crystal & theory & remark & Schottky barrier height for electrons [eV] \\
\hline
I4/mcm TiSb2(101) on P-4m2 Ga2AsP(100) [zincblende (110)] & ML-r2SCAN+rVV10 with HSE06 band edges & this method failed a lab check & 1.07 \\